Estimates for ideal, clean interfaces

InP(110) [F$\bar{4}$3m] covered by LaPb$_{3}$(110) [Pm$\bar{3}$m] by estimated r²SCAN+rVV10 (remark: this method failed a lab check: work of separation) => work per unit area to separate the interface into two free surfaces 1.1 J m-2
Sc$_{3}$InN(100) [Pm$\bar{3}$m] covered by Sb(0001) [R$\bar{3}$m] by estimated r²SCAN+rVV10 => work per unit area to separate the interface into two free surfaces 1.35 J m-2
LaCuOS(001) [P4/nmm] covered by MgAg(111) [Pm$\bar{3}$m] by estimated r²SCAN+rVV10 (remark: this method failed a lab check: work of separation) => work per unit area to separate the interface into two free surfaces 1.89 J m-2
I4/mcm Zr2Ni(101) on Pnma IrSi(101) by estimated r²SCAN+rVV10 => work per unit area to separate the interface into two free surfaces 4.17 J m-2
BaNb$_{4}$O$_{6}$(001) [P4/mmm] covered by CoAl(100) [Pm$\bar{3}$m] by estimated r²SCAN+rVV10 => work per unit area to separate the interface into two free surfaces 2.53 J m-2
Te$_{2}$O$_{5}$(001) [P2$_{1}$] covered by In(001) [I4/mmm] by estimated r²SCAN+rVV10 (remark: this method failed a lab check: work of separation) => work per unit area to separate the interface into two free surfaces 0.84 J m-2
wurtzite-structured ZnO(10$\bar{1}$0) with an Al(001) overlayer by estimated r²SCAN+rVV10 (remark: this method failed a lab check: a work of adhesion's change between two substrates) => reversible work per unit area to separate the interface into two free surfaces 1.77 J m-2
Au(110) [Fm$\bar{3}$m] covered by MgCu$_{2}$(110) [Fd$\bar{3}$m] by estimated r²SCAN+rVV10 => work per unit area to separate the interface into two free surfaces 3.31 J m-2
Pmmn TaNi3(001) on Pnma PtGe(101) by estimated r²SCAN+rVV10 => work per unit area to separate the interface into two free surfaces 3.63 J m-2
P63mc MoN(11-20) on Fm-3m Al(110) by estimated r²SCAN+rVV10 => work per unit area to separate the interface into two free surfaces 3.28 J m-2
I4/mmm WSi2(001) on Fm-3m CoSi2(111) by estimated r²SCAN+rVV10 => work per unit area to separate the interface into two free surfaces 3.22 J m-2
HfIr$_{3}$(111) [Pm$\bar{3}$m] covered by Hf$_{3}$Al$_{3}$C$_{5}$(0001) [P6$_{3}$/mmc] by estimated r²SCAN+rVV10 => work per unit area to separate the interface into two free surfaces 4.62 J m-2